Compound  Space group  Method  Result
hexagonal RhTaNa2Se4  P-6m2, hexagonal  ML-r2SCAN  Eg (r2SCAN, no SOC) 0.50 eV
orthorhombic CaCs2I3Br  Immm, orthorhombic  ML-r2SCAN+rVV10 shifted to the HSE06 gap  direct absorption onset at α = 10 μm⁻¹ 5.58 eV
Y5Te4Se  Fm-3m  ML-r2SCAN+rVV10  interband contribution to ε2 at 1.25 eV 8.3
triclinic Hg3BaB8Te12S6  P1, triclinic  ML-DD-r2SCANH with spin-orbit coupling  minimum direct energy gap less the fundamental gap with the dielectric-dependent hybrid DD-r²SCANH 0.120 eV